Surrogate-model predictions

estimated r2SCAN+rVV10 run on BeSe(100)/Na3AgO2(001) finished: work of separation = 1.39 J m⁻²
estimated r2SCAN+rVV10 run on CuAu(101) on Y-ended YB2(0001) (aluminium diboride structure) (remark: this method has passed no lab check, and failed one on pairs that react) finished: work of separation = 3 J m⁻²
estimated r2SCAN+rVV10 run on BaNbO3(111)/RbO(011) (remark: this method failed a lab check: work of separation) finished: work of separation = 0.61 J m⁻²
estimated r2SCAN+rVV10 run on cubic La(100)/La2BiO2(101) finished: work of separation = 2.12 J m⁻²
estimated r2SCAN+rVV10 run on Im-3m Mo(110) on P-62m Pt2Ge(10-10) finished: work of separation = 4.35 J m⁻²
estimated r2SCAN+rVV10 run on P63/mcm Ti5Si3(10-10) on Pm-3n Mo3Ge(100) finished: work of separation = 4.39 J m⁻²
estimated r2SCAN+rVV10 run on P63/mmc Dy(0001) on P-3m1 CaZn2P2(0001) (remark: this method failed a lab check: work of separation) finished: work of separation = 2.16 J m⁻²
estimated r2SCAN+rVV10 run on V2AlC(0001)/PtSe2(0001) finished: work of separation = 2.46 J m⁻²
estimated r2SCAN+rVV10 run on V8N(110)/TaS2(0001) finished: work of separation = 2.94 J m⁻²
estimated r2SCAN+rVV10 run on V3B2(201)/SrHg(100) finished: work of separation = 1.94 J m⁻²
estimated r2SCAN+rVV10 run on Ag(001) on MgWO4(010) (wolframite structure) (remark: this method failed a lab check: a work of adhesion's change between two substrates) finished: work of separation = 0.58 J m⁻²
estimated r2SCAN+rVV10 run on Cu(110)/BaZnF4(010) (remark: this method failed a lab check: work of separation) finished: work of separation = 0.51 J m⁻²
estimated r2SCAN+rVV10 run on Cr2AlC(0001)/Hf(0001) finished: work of separation = 4.96 J m⁻²
estimated r2SCAN+rVV10 run on SiGe(110)/Mg2Si(110) finished: work of separation = 1.79 J m⁻²
estimated r2SCAN+rVV10 run on TiB2(10-12)/PbZrO3(001) (remark: this method failed a lab check: work of separation) finished: work of separation = 2.55 J m⁻²
estimated r2SCAN+rVV10 run on bcc W(100)/Ba2PbO4(110) (remark: this method failed a lab check: work of separation) finished: work of separation = 4.08 J m⁻²